Surrogate-model predictions

Ta migration by the interstitial mechanism in TiO2 in I41/amd (anatase, charge +5) was studied in ML-estimated HSE06, where its migration barrier equals 2.41 eV. V_Si-mediated S_Si diffusion in 4H-SiC (charge state 0) was studied in ML-r2SCAN, where its migration barrier equals 5.18 eV.